Estimates for ideal, clean interfaces

KBiS₂(101̄4) grown on GaSe(0001) [P6₃/mmc] | ML-r2SCAN+rVV10 | W_sep 0.3 J/m²